Surrogate-model predictions

Compound & Method & Remark & Result \\
\hline
cubic MgPd(100)/orthorhombic Sb$_{2}$S$_{3}$(100) interface & ML-r2SCAN+rVV10 & this method failed a lab check: work of separation & interface separation energy 1.5 J/m2 \\
B2 VTc(111)/rhombohedral GeSb$_{2}$Te$_{4}$(0001) interface & ML-r2SCAN+rVV10 & this method failed a lab check: work of separation & interface separation energy 2.5 J/m2 \\
V(110)/SrMoO$_{4}$(112) interface & ML-r2SCAN+rVV10 & this method failed a lab check: a work of adhesion's change between two substrates & work of interfacial separation per unit area 2.2 J/m2 \\
Pm-3m TiRu(110) on P6/mmm NdGa2(0001) & ML-r2SCAN+rVV10 & - & interface separation energy 3.3 J/m2 \\
fluorite CaF$_{2}$(111)/tetragonal CaO$_{2}$(001) interface & ML-r2SCAN+rVV10 & - & interface separation energy 0.5 J/m2 \\
hexagonal Be(0001)/tetragonal Mo$_{2}$B(101) interface & ML-r2SCAN+rVV10 & - & interface separation energy 4.4 J/m2 \\
rhombohedral NaBiO$_{3}$(0001)/orthorhombic SiSe$_{2}$(100) interface & ML-r2SCAN+rVV10 & - & interface separation energy 0.2 J/m2 \\
hexagonal Zr$_{5}$Si$_{3}$(0001)/FeB-type ZrGe(001) interface & ML-r2SCAN+rVV10 & - & interface separation energy 3.1 J/m2 \\
cubic TbHg(100)/hexagonal YCu$_{5}$(0001) interface & ML-r2SCAN+rVV10 & - & interface separation energy 2.9 J/m2 \\
cubic SrHg(111)/trigonal SrMg$_{2}$Sb$_{2}$(0001) interface & ML-r2SCAN+rVV10 & this method failed a lab check: work of separation & interface separation energy 0.9 J/m2 \\
hexagonal Ni$_{3}$N(0001)/cubic SrF$_{2}$(111) interface & ML-r2SCAN+rVV10 & this method failed a lab check: work of separation & interface separation energy 0.7 J/m2 \\
Pm-3m CoAl(110) on P21/m TiS3(001) & ML-r2SCAN+rVV10 & this method failed a lab check: work of separation & interface separation energy 1.5 J/m2 \\
trigonal Pr$_{2}$O$_{3}$(0001)/SiO$_{2}$(101) (P4$_{1}$2$_{1}$2) interface & ML-r2SCAN+rVV10 & - & interface separation energy 2.3 J/m2 \\
orthorhombic NbB(001)/orthorhombic Rb$_{2}$ZnCl$_{4}$(010) interface & ML-r2SCAN+rVV10 & this method failed a lab check: work of separation & interface separation energy 0.8 J/m2 \\
hexagonal Sm(0001)/hexagonal GaN(10$\bar{1}$0) interface & ML-r2SCAN+rVV10 & this method failed a lab check: work of separation & interface separation energy 2.8 J/m2 \\
Ga(010)/Mo-terminated MoB$_{2}$(0001) interface & ML-r2SCAN+rVV10 & this method has passed no lab check, and failed one on pairs that react & work of interfacial separation per unit area 3.8 J/m2 \\
orthorhombic Ag$_{3}$PS$_{4}$(100)/tetragonal ZnSnP$_{2}$(110) interface & ML-r2SCAN+rVV10 & - & interface separation energy 0.6 J/m2 \\
tetragonal PrOI(001)/cubic Rb$_{2}$O(111) interface & ML-r2SCAN+rVV10 & - & interface separation energy 0.2 J/m2 \\
cubic TmAu(100)/hexagonal Cd(10$\bar{1}$1) interface & ML-r2SCAN+rVV10 & - & interface separation energy 2.2 J/m2 \\
cubic V$_{3}$Ge(100)/cubic NbO(100) interface & ML-r2SCAN+rVV10 & - & interface separation energy 3.8 J/m2 \\
tetragonal Ba$_{3}$In$_{2}$O$_{6}$(001)/cubic ZnGa$_{2}$O$_{4}$(100) interface & ML-r2SCAN+rVV10 & - & interface separation energy 1.5 J/m2 \\
cubic SrPd$_{2}$(110)/fcc Rh(100) interface & ML-r2SCAN+rVV10 & - & interface separation energy 3.4 J/m2 \\
trigonal V$_{6}$C$_{5}$(0001)/hexagonal AlB$_{2}$(0001) interface & ML-r2SCAN+rVV10 & - & interface separation energy 4.6 J/m2 \\
hcp Er(10$\bar{1}$0)/monoclinic Ni$_{5}$Ge$_{3}$(110) interface & ML-r2SCAN+rVV10 & - & interface separation energy 3.7 J/m2 \\